Properties predicted by machine learning for materials that may not exist (not calculations)

At the ML-HSE06 level, Sr$_{\mathrm{i}}$ in SrBe$_{7}$O$_{8}$ (P3m1) (remark: further charges may be stable) shows a (1+/0) donor level above the valence band of 5.69 eV.